Estimated by a model fitted to DFT

* W(110) (Im-3m)/Ga(100) (Cmce) interface: ML-predicted r2SCAN+rVV10 ideal work of separation 3.49 J/m^2